# Machine-learning estimates (not simulated directly)

ML-DFT (r2SCAN) predicts that the (103) face of SrS₃O₉ (#4) has a surface energy γ of 0.2 J m-2.

ML-DFT (r2SCAN) gives the (112̄2) face of tantalum gallium boride Ta₂GaB₆ (#191) a surface energy γ of 1.4 J m-2.

ML-r2SCAN+U predicts that the (010) face of Sr₉ZnCuW₁₆S₃O₄₈ (#8) has a surface energy γ of 0.9 J m-2.

ML-r2SCAN+rVV10 predicts that the (110) face of Mg₂Be₂PoSe₃ (#31) has a surface energy γ of 0.5 J m-2.

ML-DFT (r2SCAN) predicts that the (112) face of MgPt₂ intermetallic (#139) has a surface energy γ of 1.6 J m-2.

ML-DFT (r2SCAN) gives the (211) surface of MgGa2Se4 (I-4) a surface energy γ of 0.6 J m-2.

ML-DFT (r2SCAN) gives the (001) face of Ca₅Ag₂Sc intermetallic (#140) a surface energy γ of 0.6 J m-2.

ML-r2SCAN+rVV10 gives the (102) face of melilite-type Ba₂CoGe₂O₇ a surface energy γ of 1.0 J m-2.

ML-r2SCAN+rVV10 gives the (111̄) face of W₂Se₃S₄ (#5) a surface energy γ of 0.5 J m-2.

ML-DFT (r2SCAN) predicts that the (11-20) surface of Ti15CrC13 (R3m) has a surface energy γ of 2.5 J m-2.

ML-DFT (r2SCAN) predicts that the (023) face of rhenium arsenide Re₃As (#63) has a surface energy γ of 1.5 J m-2.

ML-r2SCAN+rVV10 predicts that the (101) face of ordered Cd₀.₂Zn₀.₈Te (#4) has a surface energy γ of 0.4 J m-2.